Au1 K1 Ra1 S2 Se2 (No. 139) / ML-r2SCAN+rVV10 / m<sub>e</sub>* 0.45 m₀
scandium aluminum molybdenum oxide (ScAl<sub>2</sub>MoO<sub>6</sub>) (No. 164) / ML-r2SCAN+U / m<sub>e</sub>* 2.73 m₀
C2H8MnN10 (P21) / ML-r2SCAN+rVV10 / m<sub>e</sub>* 8.3 m₀
C<sub>10</sub>H<sub>20</sub>N<sub>2</sub>IrS<sub>4</sub> (No. 14) / ML-r2SCAN+rVV10 / m<sub>e</sub>* 12.3 m₀
Ca1 Co1 F8 Li2 Na2 (No. 25) / ML-r2SCAN+U / m<sub>e</sub>* 37 m₀
K1 P2 Sb1 Se6 (No. 4) / ML-r2SCAN+rVV10 / m<sub>e</sub>* 1.57 m₀
Br2 Cl2 Cs2 I2 Re1 (No. 12) / ML-r2SCAN+rVV10 / m<sub>e</sub>* 5.0 m₀
LiC<sub>5</sub>H<sub>3</sub>O<sub>2</sub>N<sub>4</sub>·2H<sub>2</sub>O (No. 1) / ML-r2SCAN+rVV10 / m<sub>e</sub>* 3.6 m₀